The numbers that follow are not calculations or measurements: all are machine-learned estimates of what the specified method would give. Some random noise has been added.

For As occupying one Si site next to Na on the Ge sublattice in SiGe, the defect-pair binding energy (all species neutral, positive for attraction) expected from estimated HSE06 is about 2.1 eV.
Note that the estimated r2SCAN+rVV10 relaxed separation work (lower of the values for leaving the impurity on the film or on the substrate) for an overlayer of NiAl(110) on ThO2(111) (fluorite structure) with B at a coverage of 0.38 ML at the buried interface (remark: this method failed a lab check: a work of adhesion's change between two substrates) is about 1.8 J/m2.
The estimated HSE06 data give the binding energy (neutral pair relative to its separate neutral parts, positive if bound) for a vacancy left by a missing In atom as a nearest neighbour of a single Si atom replacing In in In2O3 as 2.12 eV.
Method: estimated r2SCAN; property: segregation energy (final minus initial energy as the dopant leaves the semiconductor interior for the best interface site); structure: the S_Si substitutional defect at the interface between Pb and Si(110) (remark: an idealized interface); value: -2.43 eV.
At the estimated r2SCAN level, the segregation energy (dopant energy at the best interface site minus that inside the semiconductor) for one Al atom in an interstitial position located at the Ge(001)/Ir boundary (remark: an idealized interface) is -3.48 eV.
The estimated HSE06 pair dissociation energy (energy needed to split the neutral pair into isolated neutral defects) for an adsorbed Co atom and the Hf adatom in adjacent positions in the monolayer MoS2 lattice is about 2.8 eV.
